Properties predicted by machine learning for real and hypothetical materials

Crystal; Method; Unrelaxed work of separation [J/m²]
monolayer BiOBr on HfN(100); ML-r2SCAN+rVV10; 1.0